orthorhombic MoO₃(100) grown on orthorhombic MgB₇(011) was studied in ML-r2SCAN+rVV10 with HSE06 band edges, where its valence band offset Ev(MoO₃) − Ev(MgB₇) equals -2.19 eV.

Within ML-r2SCAN+rVV10, the (11-20) surface of Y2BiGe3 in P6/mmm is found to have a work function φ of 3.99 eV.

amorphous aluminum-germanium-antimony-tellurium (16 at.% Al, 14 at.% Ge, 28 at.% Sb and 42 at.% Te) was studied in ML-r2SCAN+rVV10 (remark: a learned potential made the glass), where its Young's modulus equals 30.4 GPa.

K on Sb's site in KNaSb2O6 in R-3 was studied in ML-DFT-HSE06 (remark: further charges may be stable), where its (0/-) thermodynamic transition level above the valence band edge equals 2.06 eV.

Within ML-r2SCAN+rVV10 with HSE06 band edges, C2/c Ta2O5(100) on C2/m Y2Si2O7(110) is found to have a valence band offset Ev(Ta₂O₅) − Ev(Y₂Si₂O₇) of 0.14 eV.

amorphous germanium-arsenic-tellurium-selenium (30 at.% Ge, 13 at.% As, 4 at.% Te and 53 at.% Se) was studied in ML-r2SCAN+D3 (remark: a learned potential made the glass), where its ΔEf equals -0.11 eV/atom.

A (110) slab of AgAl₅O₈ in F4̄3m (from the bulk band edges) was studied in ML-DFT-HSE06, where its ionization potential equals 6.29 eV.

Within ML-HSEsol, ZnBeSe₂ in I4̄2d is found to have an optical permittivity ε_opt of 5.89.

amorphous Ta₂₄.₉Ba₄.₆Ge₁.₂O₆₉.₃ was studied in ML-r2SCAN+rVV10 (remark: a learned potential made the glass), where its Young's modulus equals 79 GPa.

Within ML-r2SCAN+rVV10, F-43m AlSb(100) on P63/mmc Sr(0001) (remark: this method failed a lab check) is found to have an interfacial work of separation of 1.77 J/m2.

A (010) slab of BaTeF₆ in Fdd2 (from the bulk band edges) was studied in ML-DFT-HSE06, where its ionization potential equals 9.20 eV.

Within ML-r2SCAN on a learned potential's paths, sodium vacancy migration in Na₂SiS₃ in P2₁/c (ion charge: 1, path: the easiest) is found to have an Em of 0.33 eV.

Within ML-r2SCAN+rVV10, tetragonal Fe₂B(101) on monoclinic Ba₂TiO₄(101̄) (remark: this method failed a lab check) is found to have an interfacial work of separation of 1.39 J/m2.

Within an ML model of a learned potential, amorphous selenium-sulfur (45 at.% Se and 55 at.% S) is found to have a dens. of 2.95 g/cm^3.

La₃S₂I₆Br₁₁ in C2/c was studied in ML-r2SCAN+rVV10, where its hole effective mass mp* equals 4.2 mₑ.

Within ML-DFT-r2SCAN, an YZn₁₂ contact on Si(111), with segregated Te is found to have a specific interface energy γi of 0.90 J/m2.